# Estimates from a network trained on simulations for materials that may not exist

When monolayer PtSe2 on Sn(101) is calculated with ML-r²SCAN+rVV10 with HSE06 band edges (remark: this method failed a lab check), the electron barrier is 0.73 eV.